crystal	space group	case	method	remark	formation energy with Fermi level at valence band top (charge 0) [eV]
Li₂O₂Pd	No. 71	hydrogen at an interstitial site, defect formation energy minimized over growth conditions	ML-r2SCAN with HSE06 band edges	further charges may be stable	2.37